Estimates, from a fitted model

# ML-estimated highest phonon frequency [wavenumbers]; ML-estimated bulk modulus [GPa]; ML-estimated formation enthalpy per atom [eV/atom]
NbPrCsKO$_5$ 808 65 -2.92
CsAlH4 (space group P21/c) 1842 9.3 -0.30
VIrSe4 308 52 -0.57
AgBaF$_3$ 372 57 -2.89
RbFeS$_{1.2}$O$_{0.8}$ 657 34.1 -1.28
TiCs$_3$O$_8$ (space group I-42m, #121) 863 31.9 -1.56
Sr2Hg9S6I4Br6 324 23.0 -0.76
Pb$_2$HoCsS$_6$ 387 27.0 -0.98
Sn$_3$CuEu$_2$ 162 44.7 -0.63
AsGdMoO$_6$ 931 81 -2.39
BiTeAsSe$_2$ 205 44.8 -0.20
CoSmTl$_4$S$_7$Ge 390 37.4 -0.79
YbP$_2$In$_2$ 290 68 -0.75
Y3Nb5O12 729 172 -3.14
ZnY$_2$Ba$_{11}$Se$_2$S$_{13}$ 299 49.3 -2.29
SbV$_4$S$_8$ 433 63 -0.94
K$_{0.3}$Na$_{0.7}$Cl 193 23.0 -2.18
ZnAgP 278 83 -0.18
AgPO$_4$ 1125 30.7 -1.38
Co$_2$CuSe$_4$ 284 100 -0.38
ZnLiP$_2$IO$_{10}$ 1194 59 -1.81
CoAsS$_3$ 432 32.1 -0.35
BaLaFeTeO6 742 95 -2.45
Fe2Co8Si5 414 216 -0.45
PdCO$_3$ 1440 65 -1.14
Mg2As0.73P1.27O7 1215 112 -2.64
ScBiMgO4 717 104 -2.67
Cd$_3$Zn$_3$Ge$_3$As$_2$P$_6$ 378 72 -0.23
Hf$_{0.26}$Ti$_{0.74}$PbO$_4$ 766 175 -2.15
Cr2Te5 230 39.5 -0.29
S$_{0.95}$Te$_{0.05}$ 500 10.3 -0.01
TiRbNO 890 78 -1.97